Rough figures, taken from calculations and perturbed at random.

The short answer is that the approximate PBE0 ε(1-/1+) − E_v for the F-C pair (FO–CO) in beta-Ga2O3 (C2/m, monoclinic) is about 3.40 eV.
The approximate r2SCAN prediction for the ε(1-/0) − E_v of the Be-Al pair (BeGa–AlGa) in β-Ga2O3 is 0.3 eV.
For the As-As pair (AsGe–AsGe) in diamond-cubic Ge (Fd-3m, cubic), approximate HSE06 gives the ε(1+/2+) − E_v as -0.23 eV.
The ε(2-/1-) − E_v that approximate HSE06 assigns to the Zr-Ti pair (ZrHf–TiHf) in polar orthorhombic HfO2 (Pca2_1, orthorhombic) is 5.19 eV.
